Estimated by a model fitted to DFT

Fd-3m Bi2Ir2O7(110)/Fm-3m GeTe(110) interface by estimated r2SCAN+rVV10 (remark: this method failed a lab check: work of separation) => work of separation 1.49 J/m²
CrB-structured NbB(111) with a La(001) overlayer by estimated r2SCAN+rVV10 (remark: this method has passed no lab check, and failed one on pairs that react) => work of separation 2.9 J/m²
Fm-3m Au(110)/Pm-3m RbMnF3(100) interface by estimated r2SCAN+rVV10 (remark: this method failed a lab check: work of separation) => work of separation 0.68 J/m²
P2_1/m PbTi3O7(100)/Cmc2_1 K2Se3(100) interface by estimated r2SCAN+rVV10 => work of separation 0.57 J/m²
Pnma PdSi(101)/Fm-3m LaH2(111) interface by estimated r2SCAN+rVV10 => work of separation 2.08 J/m²
P-3m1 La2O2S(0001)/Pnma Sr2Si(100) interface by estimated r2SCAN+rVV10 => work of separation 0.59 J/m²
I4/mmm Ba2SnO4(001)/Fm-3m BaO(100) interface by estimated r2SCAN+rVV10 => work of separation 0.38 J/m²
Cmmm Ta5B6(010)/P-4m2 CdZnTe2(100) [zincblende (110)] interface by estimated r2SCAN+rVV10 (remark: this method failed a lab check: work of separation) => work of separation 1.25 J/m²
antifluorite-structured Li2O(111) with a Rh(001) overlayer by estimated r2SCAN+rVV10 (remark: this method failed a lab check: a work of adhesion's change between two substrates) => work of separation 1.05 J/m²
Pm-3m ZrRu(111) on P-3m1 ThCu2P2(0001) by estimated r2SCAN+rVV10 (remark: this method failed a lab check: work of separation) => work of separation 2.98 J/m²
P63/mmc Ti2InN(0001) on P21/m MoTe2(001) by estimated r2SCAN+rVV10 => work of separation 2.12 J/m²
Fd-3m PrPt2(100)/Fm-3m LaMg3(100) interface by estimated r2SCAN+rVV10 => work of separation 3.12 J/m²
P6_3/mmc BN(0001)/Fm-3m K2PtCl6(111) interface by estimated r2SCAN+rVV10 => work of separation 0.27 J/m²
Sn(100) on MoC(10−10) (tungsten carbide structure) by estimated r2SCAN+rVV10 (remark: this method has passed no lab check, and failed one on pairs that react) => work of separation 1.97 J/m²
Pm-3m MgAu(111) on P-3m1 Ni2In3(10-10) by estimated r2SCAN+rVV10 => work of separation 2.19 J/m²
Fm-3m LiI(100)/P6_3/mmc BN(0001) interface by estimated r2SCAN+rVV10 => work of separation 0.25 J/m²
Fm-3m Rh(110)/P4_32_12 Y2Ge2O7(001) interface by estimated r2SCAN+rVV10 (remark: this method failed a lab check: work of separation) => work of separation 1.29 J/m²
Im-3m Ta(100)/P2_1/c HfO2(10-1) interface by estimated r2SCAN+rVV10 (remark: this method failed a lab check: work of separation) => work of separation 2.68 J/m²
olivine-structured BeAl2O4(101) with a Tl(0001) overlayer by estimated r2SCAN+rVV10 (remark: this method failed a lab check: a work of adhesion's change between two substrates) => work of separation 0.64 J/m²
Pnma Ni2Ge(100) on P41212 TeO2(101) by estimated r2SCAN+rVV10 (remark: this method failed a lab check: work of separation) => work of separation 0.82 J/m²
Fd-3m Ge(100)/I-4m2 KGa3(112) interface by estimated r2SCAN+rVV10 => work of separation 1.64 J/m²
P-62m Pt2Ge(10-10)/Fm-3m Ag(110) interface by estimated r2SCAN+rVV10 => work of separation 2.41 J/m²
I4/m Ta4N5(100) on I4/mmm Rb2CaH4(001) by estimated r2SCAN+rVV10 (remark: this method failed a lab check: work of separation) => work of separation 0.97 J/m²
Pm-3m TbHg(110) on C2/m Nb6C5(11-1) by estimated r2SCAN+rVV10 => work of separation 2.88 J/m²
Cmc2_1 MoP2(010)/P6_222 TaGe2(10-11) interface by estimated r2SCAN+rVV10 => work of separation 1.9 J/m²
I4/mmm WSi2(001)/R32 Ni3S2(01-12) interface by estimated r2SCAN+rVV10 => work of separation 3.31 J/m²
Fm-3m Pt(111)/I4/mmm TiAl3(112) interface by estimated r2SCAN+rVV10 => work of separation 5.49 J/m²
Fd-3m YPt2(100)/Fd-3m LaRh2(100) interface by estimated r2SCAN+rVV10 => work of separation 4.34 J/m²
I-42d SiO2(110) on P63/mmc CuScO2(11-22) by estimated r2SCAN+rVV10 => work of separation 2.21 J/m²
Fm-3m Co(100)/C2/c MgGeO3(110) interface by estimated r2SCAN+rVV10 (remark: this method failed a lab check: work of separation) => work of separation 0.76 J/m²
P4/mbm Ta3B2(110)/P-62m Pd2Si(10-10) interface by estimated r2SCAN+rVV10 => work of separation 4.35 J/m²
Fd-3m YPt2(100)/Pm-3m ErMg(110) interface by estimated r2SCAN+rVV10 => work of separation 3.22 J/m²